Values estimated by a neural network for possibly hypothetical materials (not first-principles results).

Q: What does ML-r2SCAN+rVV10 with HSE06 band edges give for a film of Hf(0001) on rock salt-type KBr(001)?
A: The barrier height ΦBn is 1.4 eV.

Q: What does ML-r2SCAN+rVV10 with HSE06 band edges give for RuAl(110) on CaWO4(112) (scheelite structure)?
A: The barrier height ΦBn is 1.4 eV.

Task: estimate the ML-r2SCAN+rVV10 with HSE06 band edges result for a film of Ag(001) on scheelite-type CaMoO₄(001).
Answer: barrier height ΦBn 0.5 eV

Task: estimate the ML-r2SCAN+rVV10 with HSE06 band edges result for a film of Mo(110) on andalusite-type Al₂SiO₅(001).
Answer: barrier height ΦBn 3.2 eV